Estimates, from a fitted model

# ML-estimated Debye θ [K]; ML-estimated atomic volume [Å³ per atom]; ML-estimated bulk modulus [GPa]
Hf₂LiN₄ (Fd3̄m, cubic) = 410, 11.56, 159
Mg₀.₁₆V₁.₈₄Al₂₀.₂ = 440, 16.72, 87
Al₄IrYSi₂ (P4/mmm, tetragonal) = 440, 17.60, 113
Ir₂Cr₁₅S₁₅ = 340, 16.06, 92
In₂Sr₃As₄ = 240, 28.3, 46.3
NaSrN₃O₆ = 290, 13.45, 30.5
Nb₀.₉Hf₀.₁ (Im3̄m, cubic) = 250, 18.45, 162
LuB₂Ir = 390, 12.06, 224
Bi₂Co₂NaSe₂O₄ = 230, 16.23, 63
Sn₆RuNi = 250, 21.3, 91
Ba₀.₅Eu₀.₅Pb₃ = 130, 31.1, 37.8
Ba₀.₄₂Pd₄P₉Ge₃ = 330, 17.95, 102
LaAlAu2 = 160, 21.4, 90
PdFe₇ = 390, 12.59, 154
CeCuS3 = 290, 20.4, 69
Ag3SbS4 = 180, 23.6, 41.0
ErTa2Si2 = 350, 17.61, 150
RuCdNb = 310, 16.91, 158
RhSrGe₃ = 270, 20.0, 82
TiW₂O₈ = 340, 16.56, 79
In₃Nb₂Tm₃ = 250, 23.2, 81
YSi₅ = 500, 19.53, 92
CuSi0.8Sn0.2O3 = 450, 11.88, 81
Pbcn Cr2C = 660, 9.68, 240